All results below come from a machine-learned surrogate that estimates what the named method would give; none is a calculation or measurement. Some random noise has been added.

With the ML-estimated HSE06 functional, the neutral-pair binding energy for one Mn atom in place of a host Ge atom as a nearest neighbour of Ti at a site normally held by Ge in Ge (Fd-3m) works out to 1.2 eV.
Our ML-estimated HSE06 estimate of the capture energy (drop in energy on adding one neutral interstitial to the neutral cluster) for one Cr atom in an interstitial position added to a vacant site bordered by one Mg in substitutional positions in Ge (Fd-3m) is about 2.30 eV.
If you need the binding energy (cost of moving the two defects far apart, all species neutral) for a complex of interstitial Li and the La_Si substitutional defect at nearest-neighbour separation in Si, ML-estimated HSE06 gives 1.68 eV.
Note on Si containing Ba substituting for Si and an extra B atom between lattice sites as nearest neighbours: neutral complex binding energy with ML-estimated HSE06 is about 2.9 eV.
For the interface segregation energy of interstitial Zn at the interface of TaC on SiGe(110) (remark: an idealized interface), ML-estimated r2SCAN yields about -2.9 eV.
The ML-estimated HSE06 defect-defect binding energy for a defect pair in crystalline InGaZnO4, with Ga and Zn ordered in rows with the Bi_In substitutional defect next to an interstitial Pt atom (remark: all defects neutral) is about 0.7 eV.
As for germanium containing an interstitial Na atom and an interstitial N atom as nearest neighbours (remark: all defects neutral), the binding energy with ML-estimated HSE06 comes out at 1.4 eV.
